Estimated by a model fitted to DFT

cubic Y$_2$O$_3$, complex formed by Fe at an interstitial site and an As dopant on an O site (Fe$_\text{i}$–As$_\text{O}$) by surrogate DFT-HSE06 (remark: shallow levels aren't counted) => transition level above valence band (0/-1) 4.17 eV
beta-Si3N4 (space group P63/m), Ga on Si's site next to interstitial K by ML-estimated DFT-HSE06 => binding energy (positive if they attract) (Fermi level at the valence band's top) 0.31 eV
GaN, complex formed by H at an interstitial site and a Hf dopant on a Ga site (H$_\text{i}$–Hf$_\text{Ga}$) by ML-predicted DFT-HSE06 => binding energy (positive if they attract) (Hf_Ga(+1) + H_i(+1) → Hf_Ga–H_i(+2)) -0.27 eV
monoclinic ZrO$_2$ (space group P2$_1$/c), complex formed by a Sr dopant on a Zr site and a Cd dopant on a Zr site (Sr$_\text{Zr}$–Cd$_\text{Zr}$) by ML-DFT-HSE06 (remark: shallow levels aren't counted) => transition level above valence band (-1/-2) 1.16 eV
BeO (space group P6$_3$mc), interstitial Ba diffusion, wurtzite, 2+ charge state by ML-estimated DFT-r2SCAN => migration barrier 1.74 eV
cubic Sc2O3 (space group Ia-3), P on O's site next to Sn on Sc's site by ML-estimated DFT-HSE06 => binding energy (positive if they attract) (between neutral defects) 3.44 eV
monoclinic Ga$_2$O$_3$, complex formed by a Ta dopant on a Ga site and a Hf dopant on a Ga site (Ta$_\text{Ga}$–Hf$_\text{Ga}$) by ML-estimated DFT-HSE06 (remark: shallow levels aren't counted) => transition level above valence band (+3/+2) 2.97 eV
SrTiO$_3$ (space group I4/mcm), interstitial Al diffusion, tetragonal, 3+ charge state by ML-DFT-HSE06 => migration barrier 0.85 eV
molybdenite (MoS$_2$) (space group P6$_3$/mmc), complex formed by a P dopant on a S site and an In dopant on a Mo site (P$_\text{S}$–In$_\text{Mo}$) by surrogate DFT-HSE06 (remark: shallow levels aren't counted) => transition level above valence band (-2/-3) 1 eV
2H-WS2 (space group P63/mmc), As on W's site next to Cd on W's site by ML-DFT-HSE06 (remark: shallow levels aren't counted) => transition level above valence band (0/-1) 0.19 eV
HfO$_2$ (space group Pca2$_1$), complex formed by a C dopant on an O site and an Ag dopant on a Hf site (C$_\text{O}$–Ag$_\text{Hf}$) by ML-predicted DFT-HSE06 (remark: shallow levels aren't counted) => transition level above valence band (+1/-1) 3.67 eV
HfZrO$_4$ (space group Pc), complex formed by an O self-interstitial and an Y dopant on a Zr site (O$_\text{i}$–Y$_\text{Zr}$), an ordered alloy by ML-DFT-HSE06 => binding energy (positive if they attract) (Y_Zr(-1) + O_i(-2) → Y_Zr–O_i(-3)) 0.11 eV
anatase TiO2 (space group I41/amd), Sc on Ti's site next to interstitial Co by estimated DFT-HSE06 => binding energy (positive if they attract) (Sc_Ti(0) + Co_i(+3) → Sc_Ti–Co_i(+3)) 0.24 eV
AlN, complex formed by vanadium at an interstitial site and a Cl dopant on a N site by surrogate DFT-HSE06 => binding energy (positive if they attract) (Fermi level at mid-gap) -0.97 eV
ZnO, complex formed by an O self-interstitial and a Li dopant on a Zn site (O$_\text{i}$–Li$_\text{Zn}$) by estimated DFT-HSE06 (remark: shallow levels aren't counted) => transition level above valence band (0/-1) 1.38 eV
GaSb, interstitial Ru diffusion, 1+ charge state by ML-predicted DFT-r2SCAN => migration barrier 0.62 eV